compound, symmetry, system, theory, remark, result
Na5Cu3Ga4O12, P-62m, -, ML-r²SCAN, -, bulk modulus K 116 GPa
Al12Sb3Mo9W2Au9, C2/m, (100) surface, ML-r²SCAN, -, γ_surf 0.7 J m⁻²
TlCu2MoCl8, P-1, -, ML-HSE06, -, predicted Eg 0.8 eV
"I4/mmm Na2HgO2(001) on Pnma GeSe(100), fit 2", -, -, ML-r2SCAN+rVV10 with HSE06 band edges, -, valence-band offset (film minus the substrate) -0.3 eV
Be2SnO4, Imma, "neutral O vacancy, O-rich", ML-r²SCAN, -, defect formation enthalpy ΔHf 4.8 eV
K3Nb2SbTeAsSe15, R3, (10-14) surface, ML-r²SCAN, -, E_vac − E_VBM 4.8 eV
Cu2P2O7(1 1 0) slab, Fdd2, from the bulk band edges, ML-HSE06, -, E_vac − E_VBM 8.9 eV
C9H3Cl3N4O5, P21, -, ML-HSE06, -, predicted Eg 3.1 eV
FeRuRhGe(1 0 0) slab, P4/nmm, -, an ML model of the study of adsorption in HSE06+D4 (starting from r2SCAN's structures), -, H adsorption energy (HSE06+D4) -0.9 eV
Cd3MnTe4(0 1 0) slab, Pmm2, -, ML-r2SCAN+rVV10, -, E_vac − E_VBM 5.5 eV
Pnnm OsAs2(010) on R-3m B6O(01-12), -, -, ML-r2SCAN+rVV10 with HSE06 band edges, -, valence-band offset (film minus the substrate) 0.3 eV
Nb(AsO3)(O2), Cc, -, ML-r²SCAN, -, electronic part of the relative permittivity at the r²SCAN level 3.9
RePd5, Cmmm, -, ML-GGA-PBEsol, -, intrinsic resistivity at 300 K 24 μΩ-cm
"ZnSSe (12.5% Se)/ZnMgS (43.75% Zn), strained to GaP (001)", -, -, ML-HSE06 with spin–orbit coupling, this method failed a lab check, conduction-band offset (second layer minus the first layer) 0.1 eV
Li5PuAgO7(0 1 0) slab, Cc, -, ML-r²SCAN, -, E_vac − E_VBM 5.1 eV
Ba2SrSb2, P-3m1, T/K = 300, ML-r2SCAN+rVV10, -, phonon thermal conductivity of the isotopically pure crystal 1.1 W/m-K
single-layer Bi2Se3/Bi(01-12), -, -, ML-r2SCAN+rVV10 with HSE06 band edges, this method failed a lab check, n-type barrier height -0.8 eV
F-43m SiC(100) contacted by Fd-3m TiW(100) [bcc (100)], -, -, ML-r2SCAN+rVV10 with HSE06 band edges, this method failed a lab check, n-type barrier height 0.3 eV
Ra6ScAl(BO3)6, R-3, "vacancy on the O sublattice (V_{O}), optimal growth conditions for forming the defect", ML-r2SCAN with HSE06 band edges, further charges may be stable, formation energy with the Fermi level at midgap 1.2 eV
MgIn contact to H-terminated diamond(110), -, -, ML-r²SCAN, -, interfacial energy -0.4 J m⁻²
Mg2NiZnO4(0 1 0) slab, Pmn21, -, ML-r²SCAN, -, γ_surf 1.2 J m⁻²
BaCoSb2, Cmcm, -, ML-r²SCAN, -, intrinsic resistivity at 300 K 52 μΩ-cm
Co3C(1 1 0) slab, Pnma, -, ML-r²SCAN, -, nitrogen adsorption energy calculated with the r²SCAN functional -0.7 eV
single-layer MoSi2N4/Td-MoTe2, -, -, ML-r2SCAN+rVV10 with HSE06 band edges, this method failed a lab check, n-type barrier height 1.0 eV